Estimates for ideal, clean interfaces

ML-predicted r2SCAN+rVV10 predicts that a film of WSe<sub>2</sub>(0001) (P6<sub>3</sub>/mmc) on RbErS<sub>2</sub>(10-14) (R-3m) has an ideal work of separation of 0.33 J/m^2.
ML-predicted r2SCAN+rVV10 gives a film of HgCdTe<sub>2</sub>(001) (P-4m2) [zincblende (100)] on RbCl(100) (Fm-3m) an ideal work of separation of 0.25 J/m^2.
ML-predicted r2SCAN+rVV10 predicts that a film of Ir(100) (Fm-3m) on Cu<sub>2</sub>SnTe<sub>3</sub>(010) (Imm2) has an ideal work of separation of 2.58 J/m^2.
ML-predicted r2SCAN+rVV10 predicts that a film of ThRh<sub>3</sub>(100) (Pm-3m) on MgAl<sub>2</sub>C<sub>2</sub>(0001) (P-3m1) (remark: this method failed a lab check: work of separation) has an ideal work of separation of 3.71 J/m^2.
ML-predicted r2SCAN+rVV10 gives a film of BiI<sub>3</sub>(01-12) (R-3) on Ca<sub>3</sub>VN<sub>3</sub>(010) (Cmcm) an ideal work of separation of 0.74 J/m^2.
ML-predicted r2SCAN+rVV10 predicts that a film of TaAs<sub>2</sub>(20-1) (C2/m) on HoMg(100) (Pm-3m) has an ideal work of separation of 3.11 J/m^2.
ML-predicted r2SCAN+rVV10 gives a film of Ta<sub>3</sub>Al<sub>2</sub>C(110) (P4<sub>1</sub>32) on Ni<sub>3</sub>Si(100) (Pm-3m) an ideal work of separation of 4.98 J/m^2.
ML-predicted r2SCAN+rVV10 predicts that Cmc21 MoP2(010) on I4/mmm TiGa3(112) has an ideal work of separation of 1.96 J/m^2.